{"formula": "crystalline Si3MoC4 on amorphous HfO2 with 4.5 O/nm² between them", "xc": "ML-r2SCAN meta-GGA", "remark": "a learned potential made the glass", "unrelaxed interfacial separation energy per unit area [J/m2]": 3.42}